Estimated by a model fitted to DFT

## Ti(0001) coating on YB₂(101̄1) (aluminium diboride structure)
estimated r2SCAN+rVV10 results
remark: this method has passed no lab check, and failed one on pairs that react
work of separation: 3.5 J/m2

## hexagonal NbAu₂(101̄0)/β-Ta₂N(112̄1̄) junction
estimated r2SCAN+rVV10 results
work of separation: 4.7 J/m2

## fcc Cu(100)/cubic CaO(100) junction
estimated r2SCAN+rVV10 results
remark: this method failed a lab check: work of separation
work of separation: 0.8 J/m2

## hexagonal V₂AlC(0001)/cubic GaSb(100) junction
estimated r2SCAN+rVV10 results
remark: this method failed a lab check: work of separation
work of separation: 3 J/m2

## orthorhombic SrHfO₃(010)/tetragonal Bi₂O₂Se(103) junction
estimated r2SCAN+rVV10 results
work of separation: 1.2 J/m2

## orthorhombic Gd₃GaO₆(110)/cubic SrF₂(111) junction
estimated r2SCAN+rVV10 results
work of separation: 0.9 J/m2

## tetragonal TiAl(101)/fcc Au(100) junction
estimated r2SCAN+rVV10 results
work of separation: 3.6 J/m2

## tetragonal NbP(101)/hexagonal Hf₅Al₃N(101̄1) junction
estimated r2SCAN+rVV10 results
work of separation: 3.6 J/m2